Estimates, from a fitted model

Columns: ML-estimated band gap [eV]; ML-estimated volume per atom [Å³ per atom]; ML-estimated Young's modulus [GPa]; ML-estimated nanoindentation hardness [GPa]
Sc2CuAs2O7: 2.61 13.30 100 5.3
NaCo₂O₂: 1.56 11.58 100 4.15
TiRbO2: 1.83 15.60 105 6.1
BaLiAgGeSe$_{4}$: 1.83 26.1 41.8 2.00
Ca$_{3}$Si$_{0.38}$Ge$_{0.62}$O: 0.81 21.2 107 5.3
CsTeI$_{3}$: 1.40 45.7 15.1 0.62
BaAg$_{2}$Se$_{2}$: 1.63 25.9 47.5 0.82
CdRh2S4: 1.31 18.54 96 4.36
CNF: 8.54 15.10 9.7 1.42
EuCuAsSe$_{4}$: 1.04 24.4 43.2 1.67
Mg3GaAgHg2Te7: 1.15 31.0 38.2 1.40
Pr0.9Y0.1H3: 2.20 10.89 109 5.2
BiCs(SO$_{4}$)$_{2}$ (space group P2/c): 4.00 15.62 46.3 2.31
MgMoO$_{7}$Sb$_{2}$: 3.40 14.82 63 4.13
Mg$_{0.2}$Fe$_{0.8}$Se: 0.97 20.4 53 1.98
CsTmSrS$_{3}$: 3.75 28.2 66 2.13